A fitted model's guesses for materials that may not exist

| Compound | Functional | Remark | Hole barrier from the first layer into the second [eV] |
|---|---|---|---|
| GaAs/Al0.125Ga0.875As0.75P0.25 on Al0.5Ga0.5P(001) | ML-HSE06 + SOC | this method failed a lab check | 0.23 |
| In0.1875Ga0.8125As0.5625P0.4375/In0.3125Al0.6875As0.125P0.875 on InP(001) | ML-HSE06 + SOC | this method failed a lab check | 0.51 |